crystal, symmetry, method, intrinsic resistivity at 300 K [uOhm cm]
Ti3SnN, R3, ML-GGA-PBEsol, 65
LaPdSi, "P2₁3, #198", ML-r²SCAN, 129
SnPd₃Pt₂, "R3, #146", ML-GGA-PBEsol, 24.3
Ca2Pd6Si, Fm-3m, ML-r²SCAN, 10.7
ScTiN2, P4/mmm, ML-r²SCAN, 16.4
HfAlCoMo₃, "R3m, #160", ML-GGA-PBEsol, 60
Pt₃Se, "I-4, #82", ML-r²SCAN, 70
Sc2F, I4/mcm, ML-r²SCAN, 77
TiB2, P6/mmm, ML-r²SCAN, 6.4
La₃Ta₇Fe₇N₁₆, "Pbam, #55", ML-GGA-PBEsol, 134
Ga4SnTePdRu5, P2/m, ML-r²SCAN, 19.3
Y4ON, Imma, ML-r²SCAN, 70
BaLu₇InW₇N₁₅, "Cmcm, #63", ML-GGA-PBEsol, 57
ScPt₂Ge, "Pbca, #61", ML-r²SCAN, 81
Zr₃Ti₄V₁₆Si₃B₂₄, "P4/nmm, #129", ML-r²SCAN, 24.6
Y₂Bi, "I4/mmm, #139", ML-r²SCAN, 63